In place of calculations or measurements, all entries below give a machine-learned model's estimate of what the named method would yield. Some random noise has been added.

ML-predicted r2SCAN+rVV10 predicts the relaxed separation energy per unit area for Rh(001) deposited over C at 0.85 monolayer coverage on rutile-structured SnO$_{2}$(110) (remark: this method failed a lab check: a work of adhesion's change between two substrates) to be about 1.4 J m⁻².
The ML-predicted r2SCAN+rVV10 data give the relaxed interfacial work of separation for Ag(001) in contact with rutile-structured MgF$_{2}$(110) across an interface containing O impurities at 1.0e15 cm⁻² (remark: this method failed a lab check: a work of adhesion's change between two substrates) as about 1.0 J m⁻².
Applied to the Co_i defect at the boundary between Si(100) and a film of a-ScTaO$_{4}$ (remark: an idealized interface; a learned potential made the glass), ML-predicted r²SCAN gives the interfacial dopant segregation energy as -0.1 eV.
Applied to a defect pair of a substitutional tungsten dopant and ruthenium in an interstitial position (W_Si–Ru_i) in silicon, ML-predicted HSE06 gives the binding energy (neutral defects, energy released on pairing) as 2.1 eV.
ML-predicted HSE06 | N on Ge's site next to Se on Ge's site in diamond-cubic Ge (Fd-3m) | binding energy (positive if they attract) (between neutral defects) | 2.3 eV
